Estimated by a model fitted to DFT

cubic Sc2O3, O vacancy beside Ca at a Sc site
functional: ML-HSE06
charge-conserving binding energy for Ca_Sc(-1) + v_O(+2) → Ca_Sc–v_O(+1): 0.82 eV

germanium, -3 state of Mg on the Ge site paired with a Ge vacancy
functional: ML-r2SCAN
activation energy for migration: 1.11 eV

alpha-GaN, complex of lanthanum substituting for gallium and lithium in place of one gallium atom
functional: ML-estimated HSE06
neutral-state association energy: 0.93 eV

4H-SiC (P63mc), Be on C's site next to P on C's site
functional: ML-HSE06
remark: shallow levels aren't counted
0/-1 thermodynamic level below the CBM: 1.92 eV

cuprous oxide (Cu₂O) (Pn3̄m), vanadium interstitial paired with the copper self-interstitial
functional: ML-predicted HSE06
pair binding energy ((Cuᵢ-vanadiumᵢ)³⁺ formed from Cuᵢ⁺ + vanadiumᵢ²⁺, positive = bound): -0.63 eV

C (Fd-3m), O_C substitutional defect as a nearest neighbour of an interstitial Be atom
functional: ML-HSE06
remark: shallow levels aren't counted
energy of the 0/-1 transition above the valence band top: 3.63 eV

crystalline InGaZnO4, with Ga and Zn ordered in rows, La on Ga's site next to N on O's site
functional: ML-estimated HSE06
energy gain upon La_Ga(0) + N_O(-1) → La_Ga–N_O(-1): -0.17 eV

zinc-blende CdTe (F-43m), nearest-neighbor pair of an extra, interstitial Te atom and a Cd vacancy
functional: ML-HSE06
remark: shallow levels aren't counted
thermodynamic charge transition level (+2/+1) from the valence band: 0.13 eV

hexagonal La2O3, Mn substituting for La and Zr at a site normally held by La on neighbouring sites
functional: surrogate HSE06
fixed-charge binding energy (q = -2): 0.51 eV

monoclinic HfO2, F occupying one O site and an extra Ni atom between lattice sites on neighbouring sites
functional: estimated HSE06
stabilization energy of the pair in F_O(+1) + Ni_i(0) → F_O–Ni_i(+1): 0.21 eV

InP (F-43m), He(i) with charge 0, zinc-blende
functional: ML-predicted r2SCAN
migration barrier: 0.77 eV

diamond cubic Si, platinum on the silicon site beside a Pd_Si substitution
functional: ML-predicted HSE06
binding energy of the -2 complex: 1.02 eV